A fitted model's guesses:

We ran ML-r²SCAN+rVV10 on a (10-1) slab of Ra2P7Cl (P2_1/m, monoclinic) (from the bulk band edges) and found that its ionization potential (IP) is 4.44 eV.
We ran ML-r²SCAN on a (100) slab of Sr3Si2O7 (Cmcm, orthorhombic) (from the bulk band edges) and found that its ionization potential (IP) is 4.34 eV.
We ran ML-r²SCAN on a (010) slab of magnesium metagermanate (MgGeO3) (P-1, triclinic) (from the bulk band edges) and found that its ionization potential (IP) is 7.23 eV.
We ran ML-HSE on a (001) slab of Bi3AgO5 (C2/m, monoclinic) (from the bulk band edges) and found that its ionization potential (IP) is 5.27 eV.
When a (110) slab of Ca3As3P3N8O6 (Pnnm, orthorhombic) (from the bulk band edges) is calculated with ML-HSE, the ionization potential (IP) is 6.61 eV.
When a (100) slab of In3BiSe6 (P2_1/m, monoclinic) (from the bulk band edges) is calculated with ML-HSE, the ionization potential (IP) is 6.01 eV.
When a (001) slab of dysprosium orthoferrite (DyFeO3) (Pnma, orthorhombic) (from the bulk band edges) is calculated with ML-HSE (remark: 4f levels left out), the ionization potential (IP) is 6.30 eV.
When a (105) slab of Ba3S2O7 (I4/mmm, tetragonal) (from the bulk band edges) is calculated with ML-r²SCAN+U, the ionization potential (IP) is 4.34 eV.
We ran ML-HSE on the (102) surface of Cs2HgI4 (P21/m) (from the bulk band edges) and found that its ionization potential (IP) is 5.92 eV.
We ran ML-HSE on the (110) surface of Ce2SCl4 (C2/c) (from the bulk band edges) and found that its ionization potential (IP) is 6.97 eV.
When a (11-20) slab of Ca7HfB6O18 (R-3, rhombohedral) (from the bulk band edges) is calculated with ML-HSE, the ionization potential (IP) is 5.51 eV.
When the (100) surface of CaMg2MnS4 (I4/mmm) (from the bulk band edges) is calculated with ML-r²SCAN+rVV10, the ionization potential (IP) is 4.71 eV.